These calculated values have been blurred a little, so none is exact

Within approximate hybrid DFT (HSE06), the Li–Be complex (Li_Ga–Be_Ga) in beta-gallium(III) oxide (remark: the host may rearrange around Be_Ga–Li_Ga(+2)) is found to have a binding energy (positive if they attract) (Be_Ga(+1) + Li_Ga(+1) → Be_Ga–Li_Ga(+2)) of 0.37 eV. A Cl substitutional on O (Cl_O) in C-type yttria was studied in approximate hybrid DFT (HSE06), where its transition level below conduction band (0/-1) equals 0.65 eV. Within approximate hybrid DFT (HSE06), the Cu–La complex (Cu_i–La_Al) in α-aluminum oxide in R-3c is found to have a binding energy (positive if they attract) (La_Al(0) + Cu_i(+3) → La_Al–Cu_i(+3)) of 0.1 eV. Within approximate DFT (r2SCAN), interstitial Li (Li_i) diffusion in ordered ferroelectric Hf0.5Zr0.5O2 (singly positive) is found to have a migration barrier (along [1 0 0]) of 1.36 eV. The vacancy–Mg complex (V_O–Mg_Ti) in rutile titania was studied in approximate hybrid DFT (HSE06) (remark: sensitive to the host's soft mode), where its binding energy (positive if they attract) (Mg_Ti(-2) + v_O(+2) → Mg_Ti–v_O(0)) equals 0.13 eV. Within approximate DFT (r2SCAN), interstitial Sn (Sn_i) diffusion in ordered zinc-blende Si0.5Ge0.5 (doubly positive) (remark: In r2SCAN, at the highest saddle, a mostly empty level lies below the host's valence edge, so the defect may not quite hold this charge there; At the highest saddle the closed shell isn't the lowest electronic state) is found to have a migration barrier (in all three dimensions) of 1.93 eV. Within approximate hybrid DFT (HSE06), the H–O complex (H_i–O_N) in β-silicon nitride in P6_3/m (remark: the host may rearrange around O_N(-1)) is found to have a binding energy (positive if they attract) (O_N(-1) + H_i(-1) → O_N–H_i(-2)) of -0.38 eV. The W–Sn complex (W_In–Sn_In) in monoclinic IGZO in P2/m (modeled as an ordered alloy) was studied in approximate hybrid DFT (HSE06), where its transition level above valence band (+3/+2) equals 2.54 eV.